# Learned estimates of DFT results for known or invented materials

rhombohedral In4Ba3O9 (R32, #155) / ML-r2SCAN0 (remark: without LO-TO splitting) / highest Γ-point phonon frequency 690 cm-1
tetragonal SnBeCu2Te4 (I-4, #82) / ML-r2SCAN+rVV10 (remark: without LO-TO splitting) / highest Γ-point phonon frequency 438 cm-1
tetragonal GaMg2CuTe4 (I-42m, #121) / ML-r2SCAN+rVV10 (remark: without LO-TO splitting) / highest Γ-point phonon frequency 268 cm-1
Co2ZnO4 (I41/a) / ML-r2SCAN meta-GGA (remark: without LO-TO splitting) / highest Γ-point phonon frequency 689 cm-1
orthorhombic Dy4CaRaO8 (Pmc21, #26) / ML-PBE0 (remark: without LO-TO splitting) / highest Γ-point phonon frequency 633 cm-1
cubic Bi2Ag3As3P6 (I-43m, #217) / ML-r2SCAN meta-GGA (remark: without LO-TO splitting) / highest Γ-point phonon frequency 388 cm-1
monoclinic Fe(C10H8N2)(C2O4) (C2, #5) / ML-r2SCAN+rVV10 (remark: without LO-TO splitting) / highest Γ-point phonon frequency 3343 cm-1
In2CrN4 (P-3m1) / ML-r2SCAN+rVV10 (remark: without LO-TO splitting) / highest Γ-point phonon frequency 990 cm-1
tetragonal ordered In2CSe0.5S0.5 (I-4m2, #119) / ML-r2SCAN meta-GGA (remark: without LO-TO splitting) / highest Γ-point phonon frequency 647 cm-1
tetragonal NiFe2Ga2MnP6N6 (P4mm, #99) / ML-r2SCAN+U (remark: without LO-TO splitting) / highest Γ-point phonon frequency 962 cm-1
monoclinic W3VRb2O12 (C2/m, #12) / ML-r2SCAN+U (remark: without LO-TO splitting) / highest Γ-point phonon frequency 974 cm-1
AcEr2Cd (Fm-3m) / ML-r2SCAN+rVV10 (remark: without LO-TO splitting) / highest Γ-point phonon frequency 117 cm-1
Zn2VO3(PO4) (Cm) / ML-r2SCAN meta-GGA (remark: without LO-TO splitting) / highest Γ-point phonon frequency 1075 cm-1
orthorhombic CuRhZrHf (Amm2, #38) / ML-r2SCAN meta-GGA (remark: without LO-TO splitting) / highest Γ-point phonon frequency 222 cm-1
triclinic Nb3Bi4O12Cl3 (P1, #1) / ML-r2SCAN meta-GGA (remark: without LO-TO splitting) / highest Γ-point phonon frequency 901 cm-1
Sc2Si (Pmma) / ML-r2SCAN meta-GGA (remark: without LO-TO splitting) / highest Γ-point phonon frequency 336 cm-1